At the ML-r2SCAN level, Rh2Si on GaP(110) shows an interface energy of 0.79 J/m².
According to ML-r2SCAN, Zr3Ir on InGaAs2(110) has an interface energy of -0.45 J/m².
At the ML-r2SCAN level, the Hf₃Rh₅/N-terminated diamond(100) interface shows an interface energy of 2.85 J/m².
According to ML-r2SCAN, the gadolinium diboride/Ga₂AsSb(110) interface has an interface energy of 0.25 J/m².